Rough figures, taken from calculations and perturbed at random

crystal & symmetry & system & functional & remark & result \\
\hline
wurtzite GaN & - & complex of an As atom occupying a N site and P on the N site & approximate HSE06 & - & binding energy of the pair in charge state +1 0.78 eV \\
o-HfO2 & Pca21 & complex of Si substituting for Hf and Y on the Hf site & approximate HSE06 & the host may rearrange around Si_Hf–Y_Hf(+2); the host may rearrange around Y_Hf(+1) & energy released by the reaction Si_Hf(+1) + Y_Hf(+1) → Si_Hf–Y_Hf(+2) 0.32 eV \\
Y2O3 & Ia-3 & mobile interstitial Ni with charge 0, bixbyite & approximate r2SCAN & - & migration barrier (in all three dimensions) 1.87 eV \\
wurtzite AlN & - & 1NN complex of Li occupying one Al site with C occupying one N site & approximate HSE06 & C_N–Li_Al(+2) has rearranged away from the named sites; C_N–Li_Al can rearrange into a lower defect & E(+2/-1) − E_VBM 2.01 eV \\